Rough figures, taken from calculations and perturbed at random.

Question: For a Bi$_2$Te$_2$Se/HfNBr van der Waals heterostructure, what is the barrier height for electrons going from the bottom layer to the top layer in approximate r2SCAN+rVV10 with HSE06 band edges? Answer: about -0.86 eV.
The barrier height for electrons going from the bottom layer to the top layer for a PtTe$_2$/Mo$_{0.75}$W$_{0.25}$S$_2$ van der Waals heterostructure, according to approximate r2SCAN+rVV10 with HSE06 band edges, is 0.2 eV.
This section concerns CaI2 on SnS2, whose barrier height for electrons going from the bottom layer to the top layer in approximate r2SCAN+rVV10 with HSE06 band edges is 2.95 eV.
The approximate r2SCAN+rVV10 with HSE06 band edges data give the barrier height for electrons going from the bottom layer to the top layer for LaOCl on HgI2 as about 1.82 eV.
Result for a SnSe/SnS van der Waals heterostructure, approximate r2SCAN+rVV10 with HSE06 band edges level, barrier height for electrons going from the bottom layer to the top layer: -0.26 eV.
Density functional theory with approximate r2SCAN+rVV10 with HSE06 band edges puts the barrier height for electrons going from the bottom layer to the top layer for a PtTe$_2$/HfS$_2$ van der Waals heterostructure (remark: unreliable, as it has next to no gap) at about 1.21 eV.
In this work, the barrier height for electrons going from the bottom layer to the top layer for a MgCl$_2$/phosphorene van der Waals heterostructure at the approximate r2SCAN+rVV10 with HSE06 band edges level is 2.02 eV.
The approximate r2SCAN+rVV10 with HSE06 band edges result for the barrier height for electrons going from the bottom layer to the top layer of LaOBr on MoSeTe is 1.4 eV.
Based on approximate r2SCAN+rVV10 with HSE06 band edges, the barrier height for electrons going from the bottom layer to the top layer for HfSe2 on GaSe is estimated at about -1.0 eV.
Entry for a GaSe/Bi$_2$Te$_3$ van der Waals heterostructure: approximate r2SCAN+rVV10 with HSE06 band edges barrier height for electrons going from the bottom layer to the top layer = 1.96 eV.
The barrier height for electrons going from the bottom layer to the top layer for a TiNBr/Mo$_{0.25}$W$_{0.75}$Te$_2$ van der Waals heterostructure (remark: unreliable, as it has next to no gap), according to approximate r2SCAN+rVV10 with HSE06 band edges, is about -0.7 eV.
Evaluating the barrier height for electrons going from the bottom layer to the top layer for GeS on WSi2N4 with approximate r2SCAN+rVV10 with HSE06 band edges gives -0.04 eV.
The approximate r2SCAN+rVV10 with HSE06 band edges number for the barrier height for electrons going from the bottom layer to the top layer of a PtSeS/MoSe$_2$ van der Waals heterostructure is -0.63 eV.
Using approximate r2SCAN+rVV10 with HSE06 band edges, we find that the barrier height for electrons going from the bottom layer to the top layer for a PtSeS/Mo$_{0.75}$W$_{0.25}$S$_2$ van der Waals heterostructure is about -0.7 eV.
Turning to a WSeS/WS$_2$ van der Waals heterostructure, the approximate r2SCAN+rVV10 with HSE06 band edges barrier height for electrons going from the bottom layer to the top layer amounts to 0.19 eV.
